BL NbV$_2$S$_3$ by ML-r²SCAN+rVV10 (remark: this method failed a lab check) => reversible work of separation per unit interface area 0.418 J/m^2
BL InGeSe$_3$ by ML-r²SCAN+rVV10 (remark: this method failed a lab check) => reversible work of separation per unit interface area 0.256 J/m^2
BL MgBiSe$_3$ by ML-r²SCAN+rVV10 (remark: this method failed a lab check) => reversible work of separation per unit interface area 0.316 J/m^2
BL Ni$_2$BiTe$_2$ by ML-r²SCAN+rVV10 (remark: this method failed a lab check) => reversible work of separation per unit interface area 0.443 J/m^2
bilayer AgNH3Br by ML-r²SCAN+rVV10 (remark: this method failed a lab check) => reversible work of separation per unit interface area 0.325 J/m^2
bilayer Al2Si4O11 by ML-r²SCAN+rVV10 (remark: this method failed a lab check) => reversible work of separation per unit interface area 0.239 J/m^2
BL ZrSSe by ML-r²SCAN+rVV10 (remark: this method failed a lab check) => reversible work of separation per unit interface area 0.279 J/m^2
BL SiS$_2$ by ML-r²SCAN+rVV10 (remark: this method failed a lab check) => reversible work of separation per unit interface area 0.232 J/m^2
BL Nb$_2$Te$_6$I by ML-r²SCAN+rVV10 (remark: this method failed a lab check) => reversible work of separation per unit interface area 0.309 J/m^2
BL YOF by ML-r²SCAN+rVV10 (remark: this method failed a lab check) => reversible work of separation per unit interface area 0.402 J/m^2
BL CuC$_2$NH$_2$Br by ML-r²SCAN+rVV10 (remark: this method failed a lab check) => reversible work of separation per unit interface area 0.269 J/m^2
BL CuC$_2$OH$_2$Br by ML-r²SCAN+rVV10 (remark: this method failed a lab check) => reversible work of separation per unit interface area 0.253 J/m^2
BL VTe$_2$Cl$_2$ by ML-r²SCAN+rVV10 (remark: this method failed a lab check) => reversible work of separation per unit interface area 0.255 J/m^2
BL CuC$_6$N$_6$H$_4$O$_2$ by ML-r²SCAN+rVV10 (remark: this method failed a lab check) => reversible work of separation per unit interface area 0.263 J/m^2
BL CuSe$_2$I by ML-r²SCAN+rVV10 (remark: this method failed a lab check) => reversible work of separation per unit interface area 0.277 J/m^2
bilayer AlGaSe3 by ML-r²SCAN+rVV10 (remark: this method failed a lab check) => reversible work of separation per unit interface area 0.248 J/m^2
bilayer MnTe2 by ML-r²SCAN+rVV10 (remark: this method failed a lab check) => reversible work of separation per unit interface area 0.384 J/m^2
BL Nb$_3$TeCl$_7$ by ML-r²SCAN+rVV10 (remark: this method failed a lab check) => reversible work of separation per unit interface area 0.235 J/m^2
BL As$_2$SeO$_6$ by ML-r²SCAN+rVV10 (remark: this method failed a lab check) => reversible work of separation per unit interface area 0.372 J/m^2
bilayer SiAs by ML-r²SCAN+rVV10 (remark: this method failed a lab check) => reversible work of separation per unit interface area 0.257 J/m^2
BL NiSeO$_3$ by ML-r²SCAN+rVV10 (remark: this method failed a lab check) => reversible work of separation per unit interface area 0.344 J/m^2
BL GeAsSe by ML-r²SCAN+rVV10 (remark: this method failed a lab check) => reversible work of separation per unit interface area 0.272 J/m^2
bilayer MnCS3 by ML-r²SCAN+rVV10 (remark: this method failed a lab check) => reversible work of separation per unit interface area 0.260 J/m^2
BL NiTe$_2$Br by ML-r²SCAN+rVV10 (remark: this method failed a lab check) => reversible work of separation per unit interface area 0.375 J/m^2
bilayer HfNCl by ML-r²SCAN+rVV10 (remark: this method failed a lab check) => reversible work of separation per unit interface area 0.251 J/m^2
BL GaGeS by ML-r²SCAN+rVV10 (remark: this method failed a lab check) => reversible work of separation per unit interface area 0.253 J/m^2
BL VCl$_2$ by ML-r²SCAN+rVV10 (remark: this method failed a lab check) => reversible work of separation per unit interface area 0.203 J/m^2
bilayer InNH3F3 by ML-r²SCAN+rVV10 (remark: this method failed a lab check) => reversible work of separation per unit interface area 0.532 J/m^2
BL SnSiS$_3$ by ML-r²SCAN+rVV10 (remark: this method failed a lab check) => reversible work of separation per unit interface area 0.277 J/m^2
BL HfS$_2$ by ML-r²SCAN+rVV10 (remark: this method failed a lab check) => reversible work of separation per unit interface area 0.273 J/m^2
BL In$_2$Se by ML-r²SCAN+rVV10 (remark: this method failed a lab check) => reversible work of separation per unit interface area 0.409 J/m^2
bilayer As2O3 by ML-r²SCAN+rVV10 (remark: this method failed a lab check) => reversible work of separation per unit interface area 0.285 J/m^2